{"formula": "LaMg3(100) on top of ScN(100)", "xc": "ML-r²SCAN+rVV10", "remark": "this method failed a lab check", "work per unit area to separate the interface into two free surfaces [J/m²]": 1.35}
{"formula": "SrZn5P4", "sg": "P-3m1, no. 164", "case": "at 300 K", "xc": "ML-r2SCAN meta-GGA", "κL (isotopically pure) [W/m-K]": 2.34}
{"formula": "Li2Fe3NiCl10", "sg": "P-1", "case": "(110) surface, from the bulk band edges", "xc": "ML-r²SCAN+U+rVV10", "ionization energy [eV]": 6.67}
{"formula": "amorphous Co77Ni12B8Ge3", "xc": "ML-r2SCAN meta-GGA", "remark": "a learned potential made the glass; the modulus is about 15% above a fully relaxed glass's", "Young's modulus of elasticity [GPa]": 150}
{"formula": "GaSb0.625P0.375–ZnTe0.6875S0.3125 heterointerface grown on InP(001)", "xc": "ML-HSE06 with spin–orbit coupling", "remark": "this method failed a lab check", "conduction band offset Ec(ZnS0.3125Te0.6875) − Ec(GaP0.375Sb0.625) [eV]": 0.19}
{"formula": "Co2AlSi2(11-20) on top of TeO3(01-12)", "xc": "ML-r²SCAN+rVV10", "remark": "this method failed a lab check", "work per unit area to separate the interface into two free surfaces [J/m²]": 4.43}
{"formula": "Ti2GaMoIr8W", "sg": "R-3, no. 148", "xc": "ML-optB88-vdW", "formation enthalpy [eV per atom]": -0.53}
{"formula": "LiYPt4", "sg": "P-6m2, no. 187", "case": "(11-21) facet", "xc": "ML-RPBE", "RPBE-calculated adsorption energy E_ads for OH [eV]": -0.86}